Predictions of a model fitted to DFT for real and hypothetical materials

Within ML-r²SCAN, trigonal rubidium gadolinium vanadium oxide (Rb3GdV2O8) in P-3m1 is found to have a F_vib(50 K) of 57 meV/atom.
Mn3Fe2Ge3Te12 in Ia-3d was studied in ML-r²SCAN+U, where its F_vib(50 K) equals 20 meV/atom.
Within ML-r²SCAN, monoclinic NiSiO3 in P21/c is found to have a F_vib(50 K) of 88 meV/atom.
Within ML-r²SCAN+U, monoclinic aluminum magnesium oxide (AlMg4O8) in C2/m is found to have a F_vib(50 K) of 79 meV/atom.
Within ML-r²SCAN+U, monoclinic Tc(PO4)F in C2/c is found to have a F_vib(50 K) of 88 meV/atom.
orthorhombic osmium oxide (OsO) in Cmcm was studied in ML-r²SCAN, where its F_vib(50 K) equals 60 meV/atom.
Mg2Zr3O8 in C2/m was studied in ML-r²SCAN, where its F_vib(50 K) equals 67 meV/atom.
cubic intermetallic LiZrPtTl in F-43m was studied in ML-r²SCAN, where its F_vib(50 K) equals 31 meV/atom.